Surrogate-model predictions for known or invented materials (not first-principles results):

Y8Ag2In (space group C2/m) | ML-r2SCAN meta-GGA | figure of merit ρ_0λ: 37 ×10⁻¹⁶ Ω m²